{"formula": "Si-La-Ta-O-N glass (cation ratio Si:La:Ta = 53:32:15, N/(N+O) = 0.2)", "xc": "an ML model of a learned potential", "mass density (ρ) [g/cm3]": 4.84}
{"formula": "BH14C9S5IO", "sg": "P-1", "xc": "ML-r²SCAN+rVV10", "predicted E_gap [eV]": 2.43}